β-Al1.5Ga0.5O3/β-AlGaO3 on β-Ga2O3(010) by an ML model of a dielectric-dependent hybrid+SOC (remark: this method failed a lab check) => CBO (β-AlGaO$_{3}$ relative to β-Al$_{1.5}$Ga$_{0.5}$O$_{3}$) -0.38 eV